According to ML-r2SCAN+rVV10 with HSE06 band edges, a CuAlS2(103)/KZnF3(100) heterostructure has a valence offset (film less substrate) of 2.91 eV. At the ML-r2SCAN+rVV10 with HSE06 band edges level, a Cs2PbCl6(110)/BeTe(110) heterostructure shows a valence offset (film less substrate) of -2.17 eV.